# Estimates from a network trained on simulations (not first-principles results)

Tl4UO5 (space group I4) by ML-DFT-r2SCAN → static relative permittivity 25.7
B₁₈Se₈₂ glass by ML-r²SCAN with HSE06's shift (remark: a learned potential made the glass; this method failed a lab check) → estimated Tauc band gap 1.67 eV
ZnFeLaO₆ (space group #163), (10-12) slab, from the bulk band edges by ML-DFT-r2SCAN → valence band maximum below the vacuum level 6.23 eV
Ba₂Sb₁₅O₃₂ (space group #148), (01-12) slab by ML-DFT-r2SCAN → E_vac − E_F 5.21 eV
amorphous Si93Mg7 oxynitride with 41% N by ML-DFT-r2SCAN (remark: a learned potential made the glass) → static dielectric constant 6.17
Sc2Se2S (space group C2/m), interstitial F by an ML model of the study of a defect (r²SCAN, against HSE06's band edges) (remark: further charges may be stable) → defect formation enthalpy at mid-gap E_F under the growth conditions most favourable to the defect 1.46 eV
LaYIrO6 (space group P-31c) by ML-DFT-HSE06 → high-frequency relative permittivity 5.13
FrCuThS₃ (space group #63), (151) slab, from the bulk band edges by ML-r²SCAN+rVV10 → valence band maximum below the vacuum level 4.62 eV
IrGe/SiGe(001) by ML-r²SCAN with HSE06 band edges (remark: this method failed a lab check) → n-type Schottky barrier 0.83 eV
Sc(0001) on BaSO4(100) (baryte structure) by ML-r²SCAN+rVV10 with HSE06 band edges → n-type Schottky barrier 2.09 eV
Sr₂CuN₂ (space group #139) by ML-r²SCAN+rVV10 → rigidity modulus 37.8 GPa
Ge₂SiAs₃ (space group #12), vanadium-on-arsenic substitution, in the growth that favours it most by ML-r²SCAN+rVV10 with HSE06 band edges (remark: further charges may be stable) → E_form (E_F at midgap) 2.52 eV
α-Pt₂Si(101)/rhombohedral Ti₂O₃(0001) stack by ML-r²SCAN+rVV10 (remark: this method failed a lab check) → W_sep 2.26 J/m^2
Rb2PaTaO6 (space group P4mm), (103) surface, from the bulk band edges by ML-DFT-r2SCAN → valence band maximum below the vacuum level 5.80 eV
GdTiNbO₆ (space group #4) by ML-DFT-HSE06 → high-frequency relative permittivity 4.73
Al(001) coating on Nb₂O₅(111) (B-type pentoxide structure) by ML-r²SCAN+rVV10 with HSE06 band edges → n-type Schottky barrier 0.31 eV
GdPdSn (space group #62) by ML-DFT-r2SCAN → bulk modulus K 97 GPa
SrTiN₂ (space group #129), aluminum-on-titanium substitution, in the growth that favours it most by ML-r²SCAN with HSE06 band edges (remark: further charges may be stable) → E_form (E_F at midgap) 1.32 eV
RbHf₃TiN₅ (space group #65) by ML-DFT-r2SCAN → rigidity modulus 106 GPa
Ti₆Co₂Rh (space group #87), (001) slab by ML-RPBE → E_ad of O using RPBE -3.01 eV
orthorhombic Hf₃AlN(001)/hexagonal K₃Bi(0001) by ML-r²SCAN+rVV10 with HSE06 band edges (remark: this method failed a lab check) → n-type Schottky barrier -0.43 eV
83.1HfO₂·12.4Al₂O₃·4.5TiO₂ glass by ML-DFT-r2SCAN (remark: a learned potential made the glass) → static dielectric constant 17.4
BaTi8NbGa26AlO5 (space group I4mm), (001) surface by ML-RPBE → E_ad of O using RPBE 0.31 eV
Si₀.₄₂Al₀.₃₁Ta₀.₂₇O₁.₈₀₇N₀.₁₁₅ glass by an ML model of a learned potential → density 3.88 g/cc